# Learned estimates of DFT results (not simulated directly)

Na8Cd2Te3O15 (100) surface (Pbcn, #60) by ML-DFT-r2SCAN → surface energy γ 0.8 J m⁻²
KSr3Ta4O12 (Im-3) by ML-DFT-r2SCAN → intrinsic resistivity at 300 K 15 μΩ·cm
CaMgAs2O7 (C2/c, #15), Ca_As center by ML-DFT-HSE06 (remark: further charges may be stable) → (+/0) thermodynamic transition level above the valence band edge 1.7 eV
Y2InSn3 (Amm2, #38) by ML-DFT-r2SCAN → plasma frequency ω_p 4.2 eV